| Crystal | Symmetry | Theory | Room-temperature resistivity [μΩ·cm] |
|---|---|---|---|
| SrPt2GaSi | P4/nmm, tetragonal | ML-r2SCAN | 38 |
| Sc3Cu4Pd4 | Immm, orthorhombic | ML-r2SCAN | 17 |
| Y5Pd3 | P6_3/mcm, hexagonal | ML-r2SCAN | 157 |
| Sr10Cd3Ga16Co3 | Pmmm | ML-r2SCAN | 77 |
| chromium | P6_3/mmc, hexagonal | ML-PBEsol + spin-orbit coupling | 30 |
| CaPd2 | Fd-3m, cubic | ML-r2SCAN | 19 |
| CaPrCo4P4 | P4/mmm, tetragonal | ML-r2SCAN | 25 |
| Ca2Ge2In | C2/c | ML-r2SCAN | 66 |